Estimated by a model fitted to DFT

film of orthorhombic ScAlN₂(010) [wurtzite (10-10)] on rhombohedral aluminum fluoride (0001) by ML-predicted r2SCAN+rVV10 → separation work 1.91 J m-2